According to ML-r2SCAN+rVV10 with HSE06 band edges, orthorhombic CaNb2O4(010) on an orthorhombic As2O5(100) substrate has a valence offset (film less substrate) of 3.37 eV.
According to ML-r2SCAN+rVV10 with HSE06 band edges, cubic Si(111) on an orthorhombic PdF4(110) substrate, coincidence cell 2 has a valence offset (film less substrate) of 1.58 eV.
According to ML-r2SCAN+rVV10 with HSE06 band edges, rhombohedral IrF3(01-12) on a tetragonal Cu2CdSnS4(001) substrate has a valence offset (film less substrate) of -0.47 eV.
At the ML-r2SCAN+rVV10 with HSE06 band edges level, Cmcm CaPtO3(010) on Fd-3m Si(100), fit 2 shows a valence offset (film less substrate) of -1.48 eV.
At the ML-r2SCAN+rVV10 with HSE06 band edges level, orthorhombic SrSi6N8(110) on a trigonal CaMg2N2(0001) substrate shows a valence offset (film less substrate) of -0.89 eV.
According to ML-r2SCAN+rVV10 with HSE06 band edges, orthorhombic NaAlF4(010) on a tetragonal MgSiAs2(001) substrate has a valence offset (film less substrate) of -4.89 eV.
According to ML-r2SCAN+rVV10 with HSE06 band edges, cubic ZnS(110) on a cubic BaSe(100) substrate, coincidence cell 2 has a valence offset (film less substrate) of -0.59 eV.
According to ML-r2SCAN+rVV10 with HSE06 band edges, α-CaF2(111) on a monoclinic TaON(100) substrate has a valence offset (film less substrate) of -3.32 eV.